Estimated by a model fitted to DFT

rhombohedral Bi(0001) with a cubic HfC(100) overlayer by ML-estimated r²SCAN+rVV10 → work of separation 0.7 J/m2
Fd-3m Si(100) on Pbam Bi2Al4O9(010) by ML-estimated r²SCAN+rVV10 → work of separation 1.4 J/m2
hexagonal LaSeF(10-10) with a perovskite Ti3AlC(100) overlayer by ML-estimated r²SCAN+rVV10 (remark: this method failed a lab check: work of separation) → work of separation 1 J/m2
Cmcm NiB(010) on Pm-3m Ti3AlN(110) by ML-estimated r²SCAN+rVV10 → work of separation 4.2 J/m2